Properties predicted by machine learning for materials that may not exist (not simulated directly):

When Ca3IrPd2 (space group P4/mmm) is calculated with ML-r²SCAN, the Drude plasma frequency is 4.4 eV.
When a W vacancy in wolframite-type ZnWO4 (in the growth environment that most promotes this defect) is calculated with ML-r²SCAN with HSE06 band edges (remark: further charges may be stable), the defect formation energy with EF halfway between the VBM and CBM is 7.0 eV.
When monolayer GeSe on Co(0001) is calculated with ML-r²SCAN+rVV10 with HSE06 band edges (remark: this method failed a lab check), the electron barrier height is 1.0 eV.
We ran ML-DD-RSH-CAM on Sb on Sn's site in Sn3GeO8 (space group Immm) (remark: further charges may be stable) and found that its ε(+/0) − Ev is 4.1 eV.
When a Li-on-Zn substitution in columbite-type ZnV2O6 is calculated with ML-HSE (remark: further charges may be stable), the ε(+/0) − Ev is 0.6 eV.
When the (1 1 1) facet of MgZr3N4 (space group Pm-3m) is calculated with an ML model of the study of adsorption in HSE06 (starting from r²SCAN's structures), the ΔE_ads(OH) at the HSE06 level is -2.2 eV.
When Ca6AuGa5 (space group Pn-3m) is calculated with ML-r²SCAN, the compression modulus is 43 GPa.
When TlI (111) on a SrHCl (001) substrate is calculated with ML-r²SCAN+rVV10 with HSE06 band edges, the valence band offset ΔEv (positive if lower in SrHCl) is 1.1 eV.
When orthorhombic LaYbO3 (space group Pnma) (absolute temperature 300 K) is calculated with ML-r²SCAN, the isotopically pure κph is 3.0 W/mK.
We ran ML-r²SCAN+rVV10 on melt-quenched amorphous IGTO (Sn:Ga:In = 51:32:17) (remark: a learned potential made the glass) and found that its formation energy is -1.8 eV per atom.
We ran ML-HSE06 on a learned potential's paths on Zn vacancy hopping in Zn2(TeO3)Cl2 (space group Pccn) (ion charge: 2, path: the easiest) and found that its diffusion energy barrier is 0.7 eV.
We ran ML-r²SCAN+rVV10 with HSE06 band edges on Au (100)/MoO3 (100) (remark: this method failed a lab check) and found that its electron barrier height is 0.3 eV.